# Estimates from a network trained on simulations for real and hypothetical materials

- melt-quenched amorphous gallium-silicon-selenium-sulfur (10 at.% Ga, 29 at.% Si, 36 at.% Se and 25 at.% S): an ML model of a learned potential mass density 2.90 g/cm3
- amorphous As28Si10Te62: an ML model of a learned potential mass density 5.10 g/cm3
- melt-quenched amorphous Si₂₇.₉Y₇.₄O₆₀.₁N₄.₅: an ML model of a learned potential mass density 2.88 g/cm3
- amorphous Si95Mg5 oxynitride with 22% N: an ML model of a learned potential mass density 2.47 g/cm3
- melt-quenched amorphous Al₂₄.₁Si₁₄.₂O₅₆.₂N₅.₆: an ML model of a learned potential mass density 2.71 g/cm3
- melt-quenched amorphous Ti₂₃.₃Si₁₀.₉O₆₀.₅N₅.₃: an ML model of a learned potential mass density 3.55 g/cm3
- melt-quenched amorphous Si₂₃.₂Y₄.₆Ti₃.₉Al₃.₅O₆₁.₅N₃.₂: an ML model of a learned potential mass density 2.77 g/cm3
- melt-quenched amorphous Si₂₂.₁Y₁₀.₇Al₂.₈O₆₄.₄: an ML model of a learned potential mass density 3.17 g/cm3